Surrogate-model predictions

zinc-blende GaSb, Hf on Ga's site next to In on Ga's site
functional: surrogate HSE06
binding energy for E_F pinned at mid-gap: 0.01 eV